Values estimated by a neural network for real and hypothetical materials.

orthorhombic Pb4BrF7 in Cmcm, orthorhombic / ML-r2SCAN meta-GGA / estimated lowest direct bandgap including spin-orbit interaction: 3.7 eV
triclinic Ca4TeN4 in P-1, triclinic / ML-r2SCAN meta-GGA / estimated lowest direct bandgap including spin-orbit interaction: 0.8 eV